ML-r²SCAN with HSE06 band edges predicts that a C<sub>N</sub> center in Si<sub>3</sub>N<sub>4</sub> [P31c, #159] (remark: further charges may be stable) has a (0/+1) level relative to the valence band maximum of 1.3 eV.

ML-r²SCAN with HSE06 band edges predicts that a F<sub>Se</sub> center in Ag<sub>6</sub>SnMoSe<sub>8</sub> [F-43m, #216] (remark: further charges may be stable) has a (0/+1) level relative to the valence band maximum of 0.7 eV.

ML-r²SCAN+rVV10 with HSE06 band edges gives a Se<sub>I</sub> center in RbI<sub>3</sub> [Pnma, #62] (remark: further charges may be stable) a (0/+1) level relative to the valence band maximum of 0.9 eV.

ML-HSE06 predicts that a F<sub>O</sub> center in BaO [Fm-3m, #225] (remark: further charges may be stable) has a (0/+1) level relative to the valence band maximum of 3.4 eV.

ML-r²SCAN with HSE06 band edges gives a B<sub>Ga</sub> center in BGaO<sub>3</sub> [Pnma, #62] (remark: further charges may be stable) a (0/+1) level relative to the valence band maximum of 1.3 eV.

ML-DD-RSH-CAM predicts that a Sn<sub>Cu</sub> center in Cu<sub>2</sub>SnO<sub>4</sub> [P4<sub>1</sub>22, #91] (remark: further charges may be stable) has a (0/+1) level relative to the valence band maximum of 3.7 eV.

ML-r²SCAN with HSE06 band edges gives a V<sub>O</sub> center in In<sub>3</sub>BiO<sub>6</sub> [R-3, #148] (remark: further charges may be stable) a (0/+1) level relative to the valence band maximum of 2.0 eV.

ML-r²SCAN with HSE06 band edges predicts that a V<sub>O</sub> center in Al<sub>3</sub>IO<sub>4</sub> [I-43m, #217] (remark: further charges may be stable) has a (0/+1) level relative to the valence band maximum of 2.0 eV.

ML-r²SCAN+rVV10 with HSE06 band edges predicts that Br on Se's site in Cd3Se2S [Cc] (remark: further charges may be stable) has a (0/+1) level relative to the valence band maximum of 1.7 eV.

ML-DD-RSH-CAM predicts that a V<sub>O</sub> center in CuScO<sub>2</sub> [P6<sub>3</sub>/mmc, #194] (remark: further charges may be stable) has a (0/+1) level relative to the valence band maximum of 1.7 eV.

ML-HSE06 predicts that a Ca<sub>Sr</sub> center in Sr<sub>4</sub>Cu<sub>2</sub>O<sub>7</sub> [P2<sub>1</sub>/c, #14] (remark: further charges may be stable) has a (0/+1) level relative to the valence band maximum of 0.3 eV.

ML-DD-RSH-CAM predicts that a V<sub>O</sub> center in SrZrO<sub>3</sub> [Pm-3m, #221] (remark: further charges may be stable) has a (0/+1) level relative to the valence band maximum of 5.2 eV.

ML-HSE06 gives a Mg<sub>i</sub> center in alpha-MgSO<sub>4</sub> (remark: further charges may be stable) a (0/+1) level relative to the valence band maximum of 5.0 eV.

ML-r²SCAN+rVV10 with HSE06 band edges predicts that a Li<sub>i</sub> center in HgZn<sub>2</sub>Se<sub>3</sub> [Cc, #9] (remark: further charges may be stable) has a (0/+1) level relative to the valence band maximum of 1.5 eV.

ML-DD-RSH-CAM gives a V<sub>Sb</sub> center in InAl<sub>2</sub>Sb<sub>3</sub> [Amm2, #38] (remark: further charges may be stable) a (0/+1) level relative to the valence band maximum of 0.6 eV.

ML-r²SCAN with HSE06 band edges gives a N<sub>O</sub> center in PdHf<sub>2</sub>O<sub>6</sub> [Pbcn, #60] (remark: further charges may be stable) a (0/+1) level relative to the valence band maximum of 1.1 eV.